ML estimates for real and hypothetical materials (not calculations)

We ran ML-r2SCAN meta-GGA on Mg3GeO5 [Pmma] and found that its vibrational free energy (200 K) is 68.8 meV/atom.

When La4MnOTe6 [No. 11] is calculated with ML-r2SCAN meta-GGA, the vibrational free energy (200 K) is -15.1 meV/atom.

When Bi4Se3 [No. 58] is calculated with ML-r2SCAN+rVV10, the vibrational free energy (200 K) is -29.2 meV/atom.

We ran ML-r2SCAN meta-GGA on BeMg2Si6Y3 [No. 166] and found that its vibrational free energy (200 K) is 30.2 meV/atom.

When NiSiTe [No. 225] is calculated with ML-r2SCAN meta-GGA, the vibrational free energy (200 K) is 17.3 meV/atom.

We ran ML-r2SCAN meta-GGA on O8PdW2 [No. 31] and found that its vibrational free energy (200 K) is 62.5 meV/atom.

We ran ML-r2SCAN meta-GGA on BSi2 [No. 63] and found that its vibrational free energy (200 K) is 76.2 meV/atom.

We ran ML-r2SCAN+U on GeMgMn2O6 [No. 146] and found that its vibrational free energy (200 K) is 66.3 meV/atom.

When Co2Li2O12S3 [No. 60] is calculated with ML-r2SCAN+U, the vibrational free energy (200 K) is 83.1 meV/atom.

We ran ML-r2SCAN meta-GGA on Cs8Mn3Ni3F20 [Cmce] and found that its vibrational free energy (200 K) is 12.1 meV/atom.

When Ca2WF8 [C2/m] is calculated with ML-r2SCAN+U, the vibrational free energy (200 K) is 36.5 meV/atom.

We ran ML-r2SCAN meta-GGA on AlBaF6Li [No. 163] and found that its vibrational free energy (200 K) is 41.1 meV/atom.

When EuSiAs2 [I-42d] is calculated with ML-r2SCAN+rVV10, the vibrational free energy (200 K) is 5.2 meV/atom.

When AuV2Se4 [Imm2] is calculated with ML-r2SCAN meta-GGA, the vibrational free energy (200 K) is 7.5 meV/atom.

When Hf4Sc2Te9 [No. 9] is calculated with ML-r2SCAN+U, the vibrational free energy (200 K) is -12.2 meV/atom.

We ran ML-r2SCAN meta-GGA on B6CaO16PtTh2 [No. 62] and found that its vibrational free energy (200 K) is 95.1 meV/atom.

We ran ML-r2SCAN meta-GGA on PdSn3Zr5 [No. 193] and found that its vibrational free energy (200 K) is -2.4 meV/atom.

We ran ML-r2SCAN meta-GGA on Ca2H3Br [Pm] and found that its vibrational free energy (200 K) is 83.3 meV/atom.

We ran ML-r2SCAN+rVV10 on BeCdSSe [No. 156] and found that its vibrational free energy (200 K) is 23.4 meV/atom.

When Ba3Zr2VO9 [C2/m] is calculated with ML-r2SCAN+U, the vibrational free energy (200 K) is 41.4 meV/atom.

We ran ML-r2SCAN meta-GGA on Al2CoSi8Y3Zn6 [No. 164] and found that its vibrational free energy (200 K) is 20.7 meV/atom.

When Be2MgP2 [No. 164] is calculated with ML-r2SCAN meta-GGA, the vibrational free energy (200 K) is 53.7 meV/atom.

We ran ML-r2SCAN+U on CuGeO3 [P-1] and found that its vibrational free energy (200 K) is 62.9 meV/atom.

We ran ML-r2SCAN meta-GGA on BBaF5 [No. 31] and found that its vibrational free energy (200 K) is 51.4 meV/atom.